{"compound": "LaTiN2", "space_group": "Pmmn", "system": "(011) surface", "method": "ML-r²SCAN", "work function [eV]": 2.53}
{"compound": "a-Si-Na-O-N (cation ratio Si:Na = 79:21, N/(N+O) = 0.45)", "method": "ML-r2SCAN with HSE06's shift", "remark": "a learned potential made the glass; this method failed a lab check", "estimated Tauc gap [eV]": 5.10}
{"compound": "InK5S4", "space_group": "Pbca, #61", "system": "300 K", "method": "ML-r²SCAN", "isotopically pure lattice thermal conductivity [W/(m K)]": 0.56}
{"compound": "NaF(100)/NaScO2(0001) heterostructure, lattice match 2", "method": "ML-r2SCAN+rVV10 with HSE06 band edges", "valence offset (film less substrate) [eV]": -3.88}
{"compound": "InSe(0001) [P-6m2] grown on WSe2(0001), lattice match 2", "method": "ML-r2SCAN+rVV10", "remark": "this method failed a lab check", "work of separation [J/m²]": 0.26}
{"compound": "C7H6N4S3", "space_group": "P21, #4", "method": "ML-r2SCAN+rVV10", "mean lattice thermal conductivity with one isotope of each element at 300 K by the Boltzmann equation in r2SCAN [W/(m K)]": 1.42}
{"compound": "NdOCl(001)/Cu2O(110) heterostructure, lattice match 3", "method": "ML-r2SCAN+rVV10 with HSE06 band edges", "remark": "4f levels left out", "valence offset (film less substrate) [eV]": -3.66}
{"compound": "CaAcGaHfO6", "space_group": "Pc", "system": "(010) surface", "method": "ML-r²SCAN", "ionization energy [eV]": 6.13}